Surrogate-model predictions

TiRu(100) deposited on InTe(100) by estimated r2SCAN+rVV10 => work of separation 2.82 J m-2